Learned estimates of DFT results for real and hypothetical materials

## TiSn<sub>3</sub>O<sub>8</sub> (Immm), substitutional Re on the Sn site
ML-DD-RSH-CAM results
remark: further charges may be stable
(+1/0) charge transition level above the VBM: 3.13 eV

## tetragonal Ga₂YGdO₈ (I4̄m2)
ML-r2SCAN+U results
effective mass of electrons: 0.92 m₀